Machine-learning estimates, not calculations

Compound & Method & Remark & Work of interfacial separation [J/m^2] \\
\hline
film of RbHoSe$_{2}$(0001) on YSF(0001) & ML-estimated r2SCAN+rVV10 & - & 0.82 \\
film of CrB$_{4}$(001) on Ta(111) & ML-estimated r2SCAN+rVV10 & - & 5.01 \\
film of Y$_{5}$Ge$_{3}$(10$\bar{1}$0) on Pb(111) & ML-estimated r2SCAN+rVV10 & - & 1.89 \\
R-3c Ti2O3(11-20) on R-3m Y2C(0001) & ML-estimated r2SCAN+rVV10 & - & 2.08 \\
film of hexagonal CdSe(11$\bar{2}$0) on SrGd$_{2}$O$_{4}$(001) & ML-estimated r2SCAN+rVV10 & - & 0.62 \\
film of CsF(110) on TeO$_{2}$(110) & ML-estimated r2SCAN+rVV10 & - & 0.52 \\
Pnma SrTa2O6(100) on F-43m ZnS(110) & ML-estimated r2SCAN+rVV10 & - & 1 \\
P63/mmc Pm(0001) on P63/mmc MoSe2(0001) & ML-estimated r2SCAN+rVV10 & this method failed a lab check: work of separation & 1.39 \\